| crystal | space group | system | method | remark | result |
|---|---|---|---|---|---|
| P₄H₆NaInN₂ | P1̄ | - | ML-r2SCAN+rVV10 | - | effective mass of electrons 0.91 m_0 |
| amorphous SiO₂/HfO₂ gate stack with 10.9×10¹⁴ cations/cm² in its TeO_x dipole layer | - | - | ML-DFT-r2SCAN | a learned potential made the glass; this method failed a lab check; the HfO2 is largely crystalline | ΔVT -0.913 V |
| BaCu₂Te₂ | I4/mmm | (101) surface plane, from the bulk band edges | ML-DFT-r2SCAN | - | ionization energy 4.19 eV |
| ScGa₆Al₂ | P2₁/c | - | ML-DFT-r2SCAN | - | plasma frequency ωp 4.95 eV |
| amorphous In83Ge11Zn6 oxide | - | - | ML-DFT-r2SCAN | a learned potential made the glass | zero-frequency dielectric constant 15.3 |
| amorphous Ni67Sc25Ti8 | - | - | ML-DFT-r2SCAN | a learned potential made the glass | E_form -0.33 eV/atom |
| Ca₉Cr₄ | I4/m | - | ML-DFT-r2SCAN | - | plasma frequency ωp 1.82 eV |
| BaPt | R3m | - | ML-DFT-r2SCAN | - | predicted band gap Eg 0.00 eV |
| a-TaLaHfOx (Ta:La:Hf = 71:22:7) | - | - | ML-r2SCAN with HSE06's shift | a learned potential made the glass; this method failed a lab check | predicted band gap energy by the Tauc method 4.82 eV |
| NiZn2Au13 | I4/mmm | (110) surface | ML-RPBE | - | E_ads of COOH (RPBE) -0.15 eV |
| a-La–Te–S (24 at.% La, 42 at.% Te and 34 at.% S) | - | - | ML-r2SCAN with HSE06's shift | a learned potential made the glass; this method failed a lab check | predicted band gap energy by the Tauc method 1.26 eV |
| NaNbO₃ | C2/c | - | ML-QSGW | - | predicted band gap Eg 8.13 eV |
| YB₂ on Ga₂AsSb (001) | - | - | ML-DFT-r2SCAN | - | energy per unit interface area 0.34 J/m² |
| TaS₂ (0001) (P6₃/mmc) on top of YScO₃ (100) (Pnma) | - | - | ML-r2SCAN+rVV10 with HSE06 band edges | this method failed a lab check | Schottky barrier Φn 4.82 eV |
| amorphous Y52As48 oxide | - | - | an ML model of a learned potential | - | specific mass 4.57 g/cm^3 |
| La₂Ta₁₄Al₂₂Ir₉ | P4/nmm | - | ML-DFT-PBEsol | - | bulk modulus B0 167 GPa |